glassy Ga0.54K0.22Zn0.12Si0.12O1.28 by ML-r2SCAN meta-GGA (remark: a learned potential made the glass) => static dielectric constant ε0 8.9
HoCuO2 (R-3m) by ML-r2SCAN meta-GGA => mean κ_lat at 300 K with no phonon–isotope scattering (r2SCAN phonon BTE) 20.0 W m⁻¹ K⁻¹
Ba2InGa3Ni5Pd (P42/m) by ML-r2SCAN meta-GGA => Drude plasma energy ħΩ_p 3.30 eV
Gd2B3C2 (Cmmm), C and B on each other's sites, charge: 0 by ML-r2SCAN meta-GGA => close anti-site pair energy 0.93 eV
SrCaRu2Pb4O12 (R3m) by ML-r2SCAN meta-GGA => estimated VBM–CBM gap 0.00 eV
TiSi2(021) (Cmcm) on SnO2(100), fit 2 by ML-r²SCAN+rVV10 with HSE06 band edges (remark: this method failed a lab check) => electron injection barrier -0.47 eV
Ba8Rh3Pd (R-3m) by ML-r²SCAN+rVV10 => Drude plasma energy ħΩ_p 2.39 eV
BaRhZn3 (1 2 1) surface (Imma) by ML-r2SCAN meta-GGA => surface formation energy 0.86 J/m^2
a-Al2O3 with a largely disordered Zn3Zr overlayer by ML-r2SCAN meta-GGA (remark: a learned potential made the glass) => work of adhesion Wad for rigid separation 2.13 J/m^2
Mn3As (Pmmn) by ML-r²SCAN, quasi-harmonic to first order => average linear CTE at 300 K (r2SCAN) 19.9 ppm/°C
In0.0625Al0.625Ga0.3125N/AlN on GaN(0001) by ML-HSE06 with spin–orbit coupling (remark: this method failed a lab check) => hole barrier from In0.0625Al0.625Ga0.3125N into AlN 0.14 eV
AgAlGeSe4 (2 1 1) surface (I-4) by ML-r2SCAN meta-GGA => surface formation energy 0.48 J/m^2
GaSb(110)/ZnP2(001), fit 2 by ML-r²SCAN+rVV10 (remark: this method failed a lab check) => work of separation 0.51 J/m^2
glassy B0.7La0.3O1.5 by ML-r²SCAN with HSE06's shift (remark: a learned potential made the glass; this method failed a lab check) => estimated Tauc gap 6.56 eV
La2SI4 (C2/c) by ML-r2SCAN meta-GGA (remark: without LO-TO splitting) => ω_max(Γ) 250 cm⁻¹
ordered GaSb0.125P0.875 (F-43m) by ML-r2SCAN meta-GGA => mean linear CTE at 300 K 5.9 ppm/°C
interface between WRh3 and Si(100), with segregated Al by ML-r2SCAN meta-GGA => interface energy per unit area -0.67 J/m^2
ScZn11Si (C2/m) by ML-r2SCAN meta-GGA => Drude plasma energy ħΩ_p 5.28 eV
junction between Al0.0625Ga0.9375As0.5625Sb0.4375 and AlAs0.25Sb0.75 on InP(110) by ML-HSE06 with spin–orbit coupling (remark: this method failed a lab check) => hole barrier from Al0.0625Ga0.9375As0.5625Sb0.4375 into AlAs0.25Sb0.75 0.09 eV
Mo(110) deposited on C54-type TiSi2(010) by ML-r²SCAN+rVV10 (remark: this method failed a lab check) => work of separation 4.31 J/m^2
Ni(111)/1L SnSe contact by ML-r²SCAN+rVV10 => work of adhesion W_adh for rigid separation 1.70 J/m^2
CaGeI4 (C2/m) by ML-HSE06 hybrid DFT => estimated VBM–CBM gap 3.06 eV
ordered MgAs0.5P1.5 (Cmc21), hydrogen at an interstitial site by an ML model of the study of a defect (r²SCAN, against HSE06's band edges) (remark: further charges may be stable) => defect formation enthalpy at mid-gap EF under the growth conditions most favourable to the defect 1.39 eV
Sn3N4 (R-3m) by ML-DFT (PBEsol) => estimated VBM–CBM gap 0.31 eV